{"formula": "Y14O24S", "sg": "Cm, No. 8", "xc": "ML-r²SCAN + SOC", "conduction spin splitting [meV]": 0}
{"formula": "TiScMnO5", "sg": "Pbam, No. 55", "xc": "ML-r²SCAN shifted to the HSE06 gap", "Abbe number": 19}
{"formula": "Pd5As2Se2", "sg": "C2/m", "xc": "ML-DFT (r2SCAN)", "permittivity at 633 nm (ε2)": 18}
{"formula": "KSbSiS4", "sg": "P212121, No. 19", "xc": "ML-DFT (r2SCAN)", "net moment [μB/atom]": 0.00}
{"formula": "GaVTe4", "sg": "I-4", "xc": "ML-DFT (r2SCAN)", "size of hydrostatic d [pC/N]": 0.6}
{"formula": "Al4CdCu3O12", "sg": "Im-3, No. 204", "xc": "ML-r²SCAN+U", "Curie Weiss temperature [K]": 12}
{"formula": "Ni3OCl4", "sg": "P213, No. 198", "xc": "ML-DFT (r2SCAN)", "estimated gap slope with log volume [eV]": 0.1}
{"formula": "TaRhMo", "sg": "Fmm2", "xc": "ML-DFT (r2SCAN)", "elastic constant (C66) [GPa]": 108}